These calculated values have been blurred a little, so none is exact

Task: estimate the approximate HSE06 result for In on the Hf sublattice immediately neighbouring a single F interstitial in monoclinic HfO2 (P21/c) (remark: In_Hf–F_i(0) can rearrange into a lower defect; the host may rearrange around In_Hf–F_i(0); In_Hf–F_i can rearrange into a lower defect).
Answer: transition level above valence band (0/-2) 1.95 eV